Estimates from a network trained on simulations for known or invented materials (not calculations)

Calculations on Nb4MgSr2O8Te (P2_1/m, monoclinic) (temperature: 300) with ML-r²SCAN yield a lattice contribution to the thermal conductivity at 300 K (directional average, single isotope per element, r2SCAN + BTE) of 9.5 W m-1 K-1. With ML-r²SCAN, we obtain for InNiGd3S7 (P6_3, hexagonal) (T = 300 K) a phonon thermal conductivity of the isotopically pure crystal of 1.29 W m-1 K-1. With ML-r²SCAN, we obtain for OsLiO3 (R3c, rhombohedral) (T = 300 K) a phonon thermal conductivity of the isotopically pure crystal of 16.8 W m-1 K-1. Calculations on CaK2As2O7 (P2_1/c, monoclinic) (T = 300 K) with ML-r2SCAN+U yield a phonon thermal conductivity of the isotopically pure crystal of 0.86 W m-1 K-1. Calculations on MgZrO3 (R3c) with ML-r²SCAN yield a lattice contribution to the thermal conductivity at 300 K (directional average, single isotope per element, r2SCAN + BTE) of 10.9 W m-1 K-1. With ML-r²SCAN, we obtain for CuAlMg3Na2F14 (C2/m, monoclinic) (T = 300 K) a phonon thermal conductivity of the isotopically pure crystal of 2.26 W m-1 K-1. With ML-r2SCAN+U, we obtain for Cr2MnCoO6 (R3, rhombohedral) (T = 300 K) a phonon thermal conductivity of the isotopically pure crystal of 26.6 W m-1 K-1. Calculations on La8Pt4Se5O15 (P21) (at 300 K) with ML-r²SCAN yield a phonon thermal conductivity of the isotopically pure crystal of 2.10 W m-1 K-1. With ML-r²SCAN, we obtain for SnSrO2 (P2_1/m, monoclinic) (T = 300 K) a phonon thermal conductivity of the isotopically pure crystal of 4.7 W m-1 K-1. Calculations on Hg3Ga15Te16Se8 (Pmmn, orthorhombic) (T = 300 K) with ML-r²SCAN yield a phonon thermal conductivity of the isotopically pure crystal of 0.99 W m-1 K-1. With ML-r²SCAN, we obtain for MgSiAs2 (I-42d, tetragonal) a lattice contribution to the thermal conductivity at 300 K (directional average, single isotope per element, r2SCAN + BTE) of 20.8 W m-1 K-1. With ML-r²SCAN, we obtain for Pt2SiS2 (Pbcn, orthorhombic) a lattice contribution to the thermal conductivity at 300 K (directional average, single isotope per element, r2SCAN + BTE) of 20.7 W m-1 K-1. With ML-r2SCAN+rVV10, we obtain for CrZnSr5CN7 (P-1, triclinic) (T = 300 K) a phonon thermal conductivity of the isotopically pure crystal of 2.41 W m-1 K-1. With ML-r2SCAN+U, we obtain for V2MgO6 (C2/m, monoclinic) (T = 300 K) a phonon thermal conductivity of the isotopically pure crystal of 5.2 W m-1 K-1. Calculations on ScSbO3 (P21/c) with ML-r²SCAN yield a lattice contribution to the thermal conductivity at 300 K (directional average, single isotope per element, r2SCAN + BTE) of 4.0 W m-1 K-1. Calculations on Ni2Ba3O6 (Pca2_1, orthorhombic) (T = 300 K) with ML-r2SCAN+U yield a phonon thermal conductivity of the isotopically pure crystal of 2.31 W m-1 K-1. With ML-r²SCAN, we obtain for GaNaSiO4 (Pna2_1, orthorhombic) (temperature: 300) a lattice contribution to the thermal conductivity at 300 K (directional average, single isotope per element, r2SCAN + BTE) of 4.0 W m-1 K-1. With ML-r²SCAN, we obtain for AlBeNa3Si2O8 (P3, trigonal) (temperature: 300) a lattice contribution to the thermal conductivity at 300 K (directional average, single isotope per element, r2SCAN + BTE) of 4.5 W m-1 K-1. Calculations on CuLiB2Se4 (I-4, tetragonal) (temperature: 300) with ML-r²SCAN yield a lattice contribution to the thermal conductivity at 300 K (directional average, single isotope per element, r2SCAN + BTE) of 7.0 W m-1 K-1. Calculations on GaSeF (Pnnm, orthorhombic) (T = 300 K) with ML-r2SCAN+rVV10 yield a phonon thermal conductivity of the isotopically pure crystal of 4.2 W m-1 K-1. With ML-r²SCAN, we obtain for BaV2GeBi2O11 (Ama2) (temperature: 300) a lattice contribution to the thermal conductivity at 300 K (directional average, single isotope per element, r2SCAN + BTE) of 1.06 W m-1 K-1. Calculations on Cd3BeTe4 (P-43m) (at 300 K) with ML-r2SCAN+rVV10 yield a phonon thermal conductivity of the isotopically pure crystal of 4.6 W m-1 K-1. Calculations on LiCu3W4O16 (P1) (at 300 K) with ML-r2SCAN+U yield a phonon thermal conductivity of the isotopically pure crystal of 3.18 W m-1 K-1. Calculations on Ir3In13Zn4O28 (R-3, rhombohedral) with ML-r²SCAN yield a lattice contribution to the thermal conductivity at 300 K (directional average, single isotope per element, r2SCAN + BTE) of 7.4 W m-1 K-1. Calculations on Sr2SeS (R-3m) with ML-r2SCAN+rVV10 yield a lattice contribution to the thermal conductivity at 300 K (directional average, single isotope per element, r2SCAN + BTE) of 8.6 W m-1 K-1. Calculations on CsCdCuS2 (Cmme) (at 300 K) with ML-r2SCAN+rVV10 yield a phonon thermal conductivity of the isotopically pure crystal of 0.94 W m-1 K-1. With ML-r2SCAN+rVV10, we obtain for MoW3O4S4 (P3m1, trigonal) (T = 300 K) a phonon thermal conductivity of the isotopically pure crystal of 111 W m-1 K-1. Calculations on ZnZr3S7 (F-43m) (temperature: 300) with ML-r²SCAN yield a lattice contribution to the thermal conductivity at 300 K (directional average, single isotope per element, r2SCAN + BTE) of 4.3 W m-1 K-1. Calculations on Rb2Y2HfS6 (C2/m) with ML-r²SCAN yield a lattice contribution to the thermal conductivity at 300 K (directional average, single isotope per element, r2SCAN + BTE) of 2.38 W m-1 K-1. With ML-r²SCAN, we obtain for Bi2PrO4I (P4/mmm, tetragonal) (T = 300 K) a phonon thermal conductivity of the isotopically pure crystal of 5.1 W m-1 K-1. With ML-r²SCAN, we obtain for VBaN2 (Cmce, orthorhombic) (T = 300 K) a phonon thermal conductivity of the isotopically pure crystal of 3.3 W m-1 K-1. Calculations on PtO2 (P-3m1, trigonal) (T = 300 K) with ML-r²SCAN yield a phonon thermal conductivity of the isotopically pure crystal of 209 W m-1 K-1.